Properties predicted by machine learning for real and hypothetical materials (not calculations)

AgCaScSe3 in P4/ncc was studied in ML-vdW-DF3-opt2, where its predicted electronic band gap equals 0.53 eV. amorphous barium-germanium (74 at.% Ba and 26 at.% Ge) was studied in ML-r2SCAN+D3 (remark: a learned potential made the glass), where its formation energy equals -1.17 eV atom⁻¹.